{"formula": "amorphous 63ZnO-37GeO2 (mol%)", "xc": "ML-r2SCAN+rVV10", "remark": "a learned potential made the glass", "density (d) [g/cm³]": 5.05}
{"formula": "amorphous Hf0.55La0.45O0.982N0.529", "xc": "ML-r2SCAN+rVV10", "remark": "a learned potential made the glass", "density (d) [g/cm³]": 7.99}
{"formula": "amorphous La0.73Al0.15Si0.12O0.669N0.594", "xc": "ML-r2SCAN+rVV10", "remark": "a learned potential made the glass", "density (d) [g/cm³]": 5.70}
{"formula": "amorphous 75.7SnO2-16.2WO3-8.1Ga2O3 (mol%)", "xc": "ML-r2SCAN+rVV10", "remark": "a learned potential made the glass", "density (d) [g/cm³]": 6.44}
{"formula": "amorphous Mo76Al24 oxide", "xc": "ML-r2SCAN+rVV10", "remark": "a learned potential made the glass", "density (d) [g/cm³]": 4.32}
{"formula": "amorphous Si36P32Te21B11 oxynitride with 45% N", "xc": "ML-r2SCAN+rVV10", "remark": "a learned potential made the glass", "density (d) [g/cm³]": 3.45}
{"formula": "Fe48Ta16Ni29W7 glass", "xc": "ML-r2SCAN meta-GGA", "remark": "a learned potential made the glass", "density (d) [g/cm³]": 11.19}
{"formula": "amorphous Cu66Ba24B10 oxynitride with 15% N", "xc": "ML-r2SCAN+rVV10", "remark": "a learned potential made the glass", "density (d) [g/cm³]": 5.19}
{"formula": "amorphous Zr93Al7 oxynitride with 14% N", "xc": "ML-r2SCAN+rVV10", "remark": "a learned potential made the glass", "density (d) [g/cm³]": 5.41}
{"formula": "amorphous B46Ag21As12Si21", "xc": "ML-r2SCAN+rVV10", "remark": "a learned potential made the glass", "density (d) [g/cm³]": 5.67}
{"formula": "amorphous Si88Al12 oxynitride with 74% N", "xc": "ML-r2SCAN+rVV10", "remark": "a learned potential made the glass", "density (d) [g/cm³]": 2.95}
{"formula": "amorphous Al77Sb12B11 oxynitride with 25% N", "xc": "ML-r2SCAN+rVV10", "remark": "a learned potential made the glass", "density (d) [g/cm³]": 3.60}